# Predictions of a model fitted to DFT for materials that may not exist (not first-principles results)

Task: estimate the ML-r2SCAN+rVV10 result for monolayer Sb2Te3 on NbC(100).
Answer: unrelaxed work of separation 0.68 J/m²

Q: What does ML-HSE give for amorphous Si42Al23Sc20Ta15 oxide (remark: a learned potential made the glass)?
A: The predicted gap with tail states is 5.30 eV.

Q: What does an ML model of the study of adsorption in HSE06+D4 (starting from r2SCAN+rVV10's structures) give for a (010) slab of GeNaSc₄Te₅ [C2/m]?
A: The adsorption energy of H by HSE06+D4 is -0.65 eV.

Q: What does an ML model of a dielectric-dependent hybrid + spin-orbit coupling give for the Sr₀.₅Pb₀.₅TiO₃–PbTiO₃ heterointerface, strained to LaScO₃ (001) (remark: this method failed a lab check)?
A: The electron barrier from the first layer into the second is -0.12 eV.

Q: What does ML-r2SCAN+rVV10 give for O4H10N4Si [P21]?
A: The shear modulus is 9.4 GPa.

Q: What does ML-DD-RSH-CAM give for As_S in C₂₈H₂₆N₄NiS₄ [P1̄] (remark: further charges may be stable)?
A: The transition level above valence band (0/-1) is 2.91 eV.

Q: What does ML-r²SCAN give for O₁₄Pb₄PdPt₂Si₃ [P1̄] (remark: without LO-TO splitting)?
A: The top optical phonon is 1017 cm-1.

Q: What does ML-r2SCAN+U give for FeO₈P₂Ru [Cm]?
A: The shear modulus is 57 GPa.

Q: What does ML-r2SCAN+rVV10 give for ML WSSe (Se side down)/Co(0001)?
A: The unrelaxed work of separation is 0.94 J/m².

Task: estimate the ML-r2SCAN+rVV10 result for glassy Ti₀.₅₄H₀.₃₁N₀.₁₅ (ρ = 2.243 g/cm³) (remark: a learned potential made the glass).
Answer: formation energy -0.72 eV/atom

Q: What does ML-r2SCAN+rVV10 give for Ba₂BrN₂ [C2/c]?
A: The plasma frequency is 1.26 eV.

Task: estimate the ML-HSE result for CdP2O6 [Cc].
Answer: electronic permittivity 2.54